# A fitted model's guesses for possibly hypothetical materials

crystal & space group & method & predicted VBM–CBM gap [eV] \\
\hline
C14H10N6 & P2_1/c & ML-hybrid DFT (HSE06) & 3.99 \\
Ga20O47Sc12Te & P1 & ML-hybrid DFT (HSE06) & 3.30 \\
IrO7P2 & P-1 & ML-DD-r2SCANH with spin-orbit coupling & 2.82 \\
BBiCrPTe6 & Pca2_1 & ML-hybrid DFT (HSE06) & 0.79 \\